# Machine-learning estimates for possibly hypothetical materials

With ML-r²SCAN+rVV10, we obtain for a RbLuS<sub>2</sub> (0001) (R-3m)/SrTiO<sub>3</sub> (100) (Pm-3m) junction a shortest distance across of 3.0 Å.
With ML-r²SCAN+rVV10, we obtain for a PbTe (110) (Fm-3m)/LaSe (100) (Fm-3m) junction a shortest distance across of 3.2 Å.